Estimates, from a fitted model

Columns: ML-estimated refractive index; ML-estimated highest optical phonon frequency [cm^-1]; ML-estimated enthalpy of formation ΔH_f [eV/atom]
HgSr$_{2}$N$_{2}$ (I$\bar{4}$2d) 2.61 630 -0.55
MnTeMoO6 2.08 925 -1.75
Cd$_{0.2958}$Zn$_{0.6902}$Te$_{0.755}$Sn$_{0.259}$ 3.25 201 -0.38
AgAsCu2F8 1.59 653 -1.81
CsZnScBr$_{6}$ 1.81 276 -1.77
Sr$_{3}$Zn$_{2}$Ga$_{2}$Si$_{5}$O$_{18}$ 1.68 1068 -2.95
CaPtAs$_{2}$O$_{8}$ (C2/c) 1.95 905 -1.64
Zn(BrO$_{3}$)$_{2}$ 1.80 880 -0.36
Er2Ni2S5 (Pna21) 3.29 371 -1.45
NaHgF$_{3}$(H$_{2}$S)$_{2}$ 1.69 2222 -1.15
B$_{2}$CaMgS$_{5}$ (P2$_{1}$/c) 2.21 912 -1.20
ZnH$_{4}$(ClO)$_{2}$ (C2/m) 1.60 2868 -1.18
Na$_{6}$Tc$_{3}$Xe$_{2}$F$_{22}$ 1.47 692 -2.44
Mg$_{2}$Zn$_{3}$Sn$_{4}$O$_{13}$ 1.96 698 -2.13
KTbTe3O8 1.94 776 -1.87
TiH$_{4}$NO$_{4}$ 1.75 3415 -1.43
Tl$_{2}$RbYbCl$_{6}$ 1.74 271 -1.93
Rb$_{2}$ZrB$_{2}$O$_{6}$ (R$\bar{3}$m) 1.74 1207 -2.90
Ga0.98In0.02N 2.34 696 -0.71
PH4CoCl3 1.81 2097 -0.63
Ca(OH)Br (Pnma) 1.71 2426 -2.22
tribarium diantimonide (Ba$_{3}$Sb$_{2}$) 3.58 132 -1.19
DyBiO3 2.31 611 -2.53
Zr$_{0.942}$Nd$_{0.058}$O$_{1.971}$ 2.20 745 -3.81
Cr$_{4}$Co$_{7}$Si$_{6}$PtO$_{26}$ 2.02 950 -2.27
ZrH8N2Cl6 1.70 2335 -1.02
La$_{3}$VTe$_{2}$O$_{4}$F$_{2}$ 2.36 686 -3.16
N$_{2}$H$_{12}$BaCl$_{4}$O$_{2}$ 1.60 2860 -1.07
Y$_{3}$SbO$_{3}$ 2.85 531 -3.12
Tl2Si0.7Ge0.3F6 (Fm-3m) 1.59 724 -2.62
Al$_{0.1}$Ga$_{0.9}$N 2.30 731 -0.81
europium(II) bromide (EuBr$_{2}$) 1.83 146 -2.38